Surrogate-model predictions

Calculations on the N–P complex ($\mathrm{N_{O}}$–$\mathrm{P_{Al}}$) in corundum (alumina) with surrogate HSE06 (remark: shallow levels aren't counted) yield a transition level above valence band (+2/+1) of 1 eV.
With ML-HSE06, we obtain for Pd on Si's site next to vanadium (V, which isn't a vacancy) on C's site in 3C-SiC in F-43m (remark: shallow levels aren't counted) a transition level above valence band (+1/0) of 0.83 eV.
With surrogate HSE06, we obtain for the P–Ni complex ($\mathrm{P_{Ga}}$–$\mathrm{Ni_{i}}$) in beta-gallium oxide (remark: shallow levels aren't counted) a transition level above valence band (+4/+3) of 1.93 eV.
Calculations on the Hf–Li complex ($\mathrm{Hf_{Si}}$–$\mathrm{Li_{Si}}$) in low quartz (silica) with estimated HSE06 yield a binding energy (positive if they attract) (Hf_Si(0) + Li_Si(0) → Hf_Si–Li_Si(0)) of 1.72 eV.
With ML-estimated r²SCAN, we obtain for diffusion of interstitial vanadium in rutile germanium dioxide in P4$_{2}$/mnm (charge state +2) a migration barrier of 1.44 eV.
Calculations on diffusion of interstitial Te in monoclinic hafnium oxide in P2$_{1}$/c (charge state -2) with ML-predicted r²SCAN yield a migration barrier of 1.89 eV.
Calculations on Fe on Ga's site next to Se on P's site in zinc-blende GaP in F-43m with ML-predicted HSE06 yield a binding energy (positive if they attract) (between neutral defects) of 2.11 eV.
With surrogate HSE06, we obtain for S on O's site next to interstitial F in rutile SnO2 in P42/mnm a binding energy (positive if they attract) (S_O(+4) + F_i(+1) → S_O–F_i(+5)) of 2.8 eV.
Calculations on the Mo–P complex ($\mathrm{Mo_{In}}$–$\mathrm{P_{In}}$) in bixbyite indium oxide with surrogate HSE06 (remark: shallow levels aren't counted) yield a transition level below conduction band (+5/+4) of 1.42 eV.
With ML-HSE06, we obtain for the Cd–S complex ($\mathrm{Cd_{Al}}$–$\mathrm{S_{N}}$) in w-aluminum nitride a binding energy (positive if they attract) (between neutral defects) of 5.15 eV.
Calculations on diffusion of interstitial As in hexagonal lanthanum oxide in P$\bar{3}$m1 (charge state +5) with ML-predicted HSE06 yield a migration barrier of 1.87 eV.
Calculations on Be on Ga's site next to interstitial Fe in zinc-blende GaSb in F-43m with ML-predicted HSE06 yield a binding energy (positive if they attract) (Fermi level at the valence band's top) of 0.39 eV.